Rough figures, taken from calculations and perturbed at random

Q: What does approximate HSE06 give for Al occupying one Si site and one Be atom in place of a host Si atom on neighbouring sites in 4H-SiC?
A: The binding energy of the complex formed via Al_Si(-1) + Be_Si(-1) → Al_Si–Be_Si(-2) is -0.43 eV.

Task: estimate the approximate HSE06 result for As on Si's site next to As on Si's site in α-quartz SiO2 (remark: the host may rearrange around As_Si–As_Si(0)).
Answer: fixed-charge binding energy for As_Si(-1) + As_Si(+1) → As_Si–As_Si(0) 2.04 eV

Q: What does approximate HSE06 give for In on Si's site next to P on Si's site in diamond cubic Si?
A: The charge-conserving binding energy for In_Si(-1) + P_Si(+1) → In_Si–P_Si(0) is 0.48 eV.

Task: estimate the approximate HSE06 result for a vacancy of O next to a vacancy of O in baddeleyite (ZrO2).
Answer: complex binding energy, v_O(+1) + v_O(+2) → v_O–v_O(+3) -0.59 eV

Q: What does approximate HSE06 give for Mg on the In site paired with N at an O site in bixbyite In2O3?
A: The energy released by the reaction Mg_In(-1) + N_O(0) → Mg_In–N_O(-1) is -0.12 eV.

Q: What does approximate HSE06 give for the nearest-neighbour pair of Y substituting for Hf and the P-on-Si substitution in HfSiO4 (I41/amd)?
A: The complex binding energy, P_Si(+1) + Y_Hf(0) → P_Si–Y_Hf(+1) is -0.06 eV.

Task: estimate the approximate HSE06 result for Si occupying one Hf site paired with the Y_Hf substitutional defect at nearest-neighbour distance in monoclinic HfO2 (P21/c).
Answer: binding energy (positive if they attract) (between neutral defects) 0.76 eV

Task: estimate the approximate HSE06 result for the Cd-on-Ga substitution directly beside Cd occupying one Ga site in wurtzite GaN.
Answer: defect-pair binding energy for Cd_Ga(0) + Cd_Ga(0) → Cd_Ga–Cd_Ga(0) -0.18 eV

Task: estimate the approximate HSE06 result for substitutional beryllium on the gallium sublattice paired with a Ti_Ga substitution in β-Ga2O3.
Answer: binding energy in the neutral charge state 2.72 eV